Estimates for ideal, clean interfaces

1. P63/mmc Hf(10-11) on R3c BiFeO3(11-20): ML-r²SCAN+rVV10 (remark: this method failed a lab check: work of separation) work per unit area to separate the interface into two free surfaces 5.1 J/m²
2. film of P6_3/mmc Pt2B(0001) on Cmcm CrB(010): ML-r²SCAN+rVV10 work per unit area to separate the interface into two free surfaces 4.06 J/m²
3. film of Fm-3m Ir(111) on I4/mmm CaO2(001): ML-r²SCAN+rVV10 (remark: this method failed a lab check: work of separation) work per unit area to separate the interface into two free surfaces 2.56 J/m²
4. film of F-43m GaAs(110) on I4mm Pb2ZrTiO6(110) [perovskite (100)]: ML-r²SCAN+rVV10 work per unit area to separate the interface into two free surfaces 0.66 J/m²
5. film of P4/mmm TiAl(001) on F-43m TbNiSb(100): ML-r²SCAN+rVV10 (remark: this method failed a lab check: work of separation) work per unit area to separate the interface into two free surfaces 3.3 J/m²
6. Fe(110) on a Mo-terminated Mo3Si(110) (A15 structure) substrate: ML-r²SCAN+rVV10 (remark: this method has passed no lab check, and failed one on pairs that react) reversible work per unit area to separate the interface into two free surfaces 5.32 J/m²
7. film of P-62m Pd2Si(10-10) on P6_3/mmc TiSe(10-10): ML-r²SCAN+rVV10 work per unit area to separate the interface into two free surfaces 1.92 J/m²
8. film of Cmcm YSi(001) on Fd-3m HfW2(110): ML-r²SCAN+rVV10 work per unit area to separate the interface into two free surfaces 3.29 J/m²
9. film of R-3m CdCN2(01-12) on Fdd2 Ag2O3(010): ML-r²SCAN+rVV10 work per unit area to separate the interface into two free surfaces 1.67 J/m²
10. film of Cmcm SrSn(010) on P-3m1 Sb2Te(0001): ML-r²SCAN+rVV10 work per unit area to separate the interface into two free surfaces 0.78 J/m²
11. NiAl(110) on a Ti-terminated Ti2AlN(0001) (211 MAX structure) substrate: ML-r²SCAN+rVV10 (remark: this method has passed no lab check, and failed one on pairs that react) reversible work per unit area to separate the interface into two free surfaces 4.55 J/m²
12. film of I4/mmm TaNi2(001) on Fm-3m Rh(111): ML-r²SCAN+rVV10 work per unit area to separate the interface into two free surfaces 4.98 J/m²
13. film of Cmcm ZrSi2(001) on R-3m HgIn(01-12): ML-r²SCAN+rVV10 work per unit area to separate the interface into two free surfaces 1.41 J/m²
14. film of C2/m CoGe(110) on P6_3mc CuI(10-10): ML-r²SCAN+rVV10 (remark: this method failed a lab check: work of separation) work per unit area to separate the interface into two free surfaces 1.12 J/m²
15. film of P6_3/mmc Mg(10-11) on R-3m Ti8C5(01-12): ML-r²SCAN+rVV10 work per unit area to separate the interface into two free surfaces 2.28 J/m²
16. film of P6/mmm SrPd5(0001) on P-3m1 CaI2(0001): ML-r²SCAN+rVV10 (remark: this method failed a lab check: work of separation) work per unit area to separate the interface into two free surfaces 0.61 J/m²
17. Fd-3m LaRu2(110) on Cc Cu2SnS3(010): ML-r²SCAN+rVV10 (remark: this method failed a lab check: work of separation) work per unit area to separate the interface into two free surfaces 2.61 J/m²
18. film of P6_3/mmc Co(10-10) on Pm-3n V3Ge(100): ML-r²SCAN+rVV10 work per unit area to separate the interface into two free surfaces 4.08 J/m²
19. Fm-3m NdS(100) on Cmcm Sr2Ta2O7(010): ML-r²SCAN+rVV10 (remark: this method failed a lab check: work of separation) work per unit area to separate the interface into two free surfaces 0.95 J/m²
20. film of Pm-3m TiRe(100) on Fm-3m GdSb(100): ML-r²SCAN+rVV10 work per unit area to separate the interface into two free surfaces 3.33 J/m²
21. film of P4_2/mnm TiO2(110) on P4_2/nmc HfO2(101): ML-r²SCAN+rVV10 work per unit area to separate the interface into two free surfaces 1.76 J/m²
22. Imma Ca3GeO(121) on P-43m Cu3TaS4(110): ML-r²SCAN+rVV10 work per unit area to separate the interface into two free surfaces 1.47 J/m²
23. film of I4/mmm Gd2BiO2(103) on R-3m KYS2(10-14): ML-r²SCAN+rVV10 (remark: this method failed a lab check: work of separation) work per unit area to separate the interface into two free surfaces 1.03 J/m²
24. film of Fm-3m Fe3Si(110) on Fm-3m TiN(100): ML-r²SCAN+rVV10 work per unit area to separate the interface into two free surfaces 2.43 J/m²